Compound, Symmetry, Functional, Average electron effective mass [m_e]
orthorhombic lithium ytterbium fluoride LiYb₂F₇, #35, ML-DFT-r2SCAN, 42
BaCa2Ti2GeN6, Cm, ML-r²SCAN+rVV10, 0.88
monoclinic iron actinium titanium oxide FeAc₃Ti₂O₁₀, #4, ML-r²SCAN+U, 7.4
monoclinic potassium cesium thallium chloride K₂CsTl₃Cl₆, #12, ML-r²SCAN+rVV10, 0.61
C22H20BiN6O10, P-1, ML-r²SCAN+rVV10, 11.3
tetragonal calcium zinc sulfide CaZn₃S₄, #87, ML-DFT-r2SCAN, 0.29
trigonal strontium gallium sulfide Sr₂Ga₂S₅, #164, ML-DFT-r2SCAN, 0.229
monoclinic sodium aluminum double tungstate (NaAlW₂O₈), #15, ML-DFT-r2SCAN, 4.8
triclinic F₁₄HoK₂NaSn₂, #2, ML-DFT-r2SCAN, 0.76
Na8Si7O18, R-3m, ML-DFT-r2SCAN, 0.51
monoclinic lithium magnesium zirconium sulfide Li₂MgZrS₄, #10, ML-DFT-r2SCAN, 0.56
Cu4MoO5, C2/m, ML-DFT-r2SCAN, 1.78
triclinic C₂₃H₃₀O₉, #1, ML-r²SCAN+rVV10, 12.5
monoclinic rhodium tantalum molybdenum oxide RhTaMoO₇, #5, ML-r²SCAN+U, 1.38
orthorhombic rubidium lithium plutonium oxide RbLiPuO₄, #63, ML-DFT-r2SCAN, 3.8
triclinic CrMn₅O₂₄P₆, #1, ML-r²SCAN+U, 1.61
orthorhombic yttrium manganese thallium oxide Y₆MnTl₂O₁₄, #38, ML-DFT-r2SCAN, 0.99
Ca3(AsO4)2, P-4m2, ML-DFT-r2SCAN, 0.50
orthorhombic Ir₂Se₃Te₃, #31, ML-r²SCAN+rVV10, 0.68
triclinic C₇H₁₂ClO₆P, #2, "ML-r²SCAN+rVV10, without spin-orbit coupling, over all directions", 8.3
HgAs4, P41212, ML-r²SCAN+rVV10, 0.39
monoclinic silver bismuth chloride Ag₂BiCl₅, #15, ML-r²SCAN+rVV10, 1.16
orthorhombic B₂C₄Cu₂K₄O₁₅, #56, ML-r²SCAN+rVV10, 9.5
SrH2Cl2, C2/m, ML-r²SCAN+rVV10, 0.86
monoclinic EuNa₂S₂Se₂Si, #5, ML-DFT-r2SCAN, 0.56
tetragonal cadmium zinc selenide Cd₃ZnSe₄, #121, ML-DFT-r2SCAN, 0.105
orthorhombic rubidium tantalum aluminum oxide Rb₄Ta₃AlO₆, #72, ML-r²SCAN+rVV10, 1.10
C12H18N2O4, P21, ML-r²SCAN+rVV10, 5.3
triclinic nickel zirconium tantalum oxide Ni₄Zr₂Ta₂O₁₃, #1, ML-DFT-r2SCAN, 7.7
orthorhombic BMgO₄Sc, #26, ML-DFT-r2SCAN, 2.07
trigonal O₈P₂SnSr, #147, ML-DFT-r2SCAN, 0.66
tetragonal Cu₃P₃S₄Se₂, #139, ML-DFT-r2SCAN, 1.20